Surrogate-model predictions

crystal; method; remark; ideal work of separation [J/m2]
P-6m2 WC(10-11) on a Pnnm Pd2B(101) substrate; ML-estimated r²SCAN+rVV10; -; 3.7
6H SiC(0001)A on a P-3m1 MgCl2(0001) substrate; ML-estimated r²SCAN+rVV10; -; 0.23
P6/mmm NdGa2(10-11) on an Im-3m Na(110) substrate; ML-estimated r²SCAN+rVV10; -; 1.11
Cmce KO(110) on a Pna21 ZnSiN2(100) substrate; ML-estimated r²SCAN+rVV10; -; 2.06
R-3m Bi4Se3(0001) on Fd-3m Bi2Ir2O7(100); ML-estimated r²SCAN+rVV10; -; 0.6
Immm K2PtS2(001) on a Fm-3m HfO2(111) substrate; ML-estimated r²SCAN+rVV10; -; 0.41
Fm-3m LaBi(100) on a P4/nmm AcOBr(001) substrate; ML-estimated r²SCAN+rVV10; this method failed a lab check: work of separation; 0.2
Sr(001) on LiYF4(112) (scheelite structure); ML-estimated r²SCAN+rVV10; this method failed a lab check: a work of adhesion's change between two substrates; 0.46